Values estimated by a neural network for real and hypothetical materials

ML-r2SCAN meta-GGA predicts that tetragonal NiCaBeN₂ (I4mm) has a valence-band hole effective mass of 1.2 mₑ.

ML-r2SCAN meta-GGA predicts that trigonal KLiSnF₆ (P3̄1c) has a valence-band hole effective mass of 34 mₑ.

ML-r2SCAN meta-GGA gives orthorhombic CaBi₂O₄ (Imma) a valence-band hole effective mass of 1.3 mₑ.

ML-r2SCAN meta-GGA gives monoclinic LaLuPb₂ClO₅ (Cc) a valence-band hole effective mass of 2.9 mₑ.